Machine-learning estimates, not calculations

Within ML-HSE06, a silicon atom occupying an aluminum site next to a chlorine atom at an interstitial site in sapphire (Al2O3) is found to have a complex binding energy, Si_Al(+1) + Cl_i(+2) → Si_Al–Cl_i(+3) of -0.57 eV.
The Fe_i defect next to substitutional Cl on the C site in cubic diamond (C) was studied in ML-HSE06 (remark: shallow levels aren't counted), where its thermodynamic charge transition level (0/-1) from the valence band equals 3.6 eV.
A single Mn interstitial and Mg at a site normally held by O side by side in B1 MgO was studied in estimated HSE06, where its defect-pair binding energy for Mg_O(0) + Mn_i(+1) → Mg_O–Mn_i(+1) equals 2.25 eV.
Within estimated HSE06, a nearest-neighbor pair of a Fe interstitial and a vacancy on the Hf site in monoclinic HfO2 (P21/c) (remark: shallow levels aren't counted) is found to have a -1/-2 thermodynamic level below the CBM of 3.23 eV.
Within ML-estimated HSE06, N on O's site next to interstitial Cr in rutile GeO2 (P42/mnm) is found to have an energy lowering upon pairing, N_O(0) + Cr_i(+3) → N_O–Cr_i(+3) of 0.64 eV.
W on Zr's site next to interstitial N in monoclinic ZrO2 was studied in ML-HSE06, where its pair binding energy at total charge +1 equals 1.24 eV.
Vacancy-mediated Te_O (V_O partner) carrying total charge 0 in Ga2O3 (C2/m) (β-phase) was studied in surrogate HSE06, where its migration barrier equals 4.06 eV.
Within estimated HSE06, a complex of W substituting for Ga and an extra, interstitial C atom in zinc-blende GaAs (F-43m) is found to have a binding energy (positive if they attract) (Fermi level at the valence band's top) of 0.3 eV.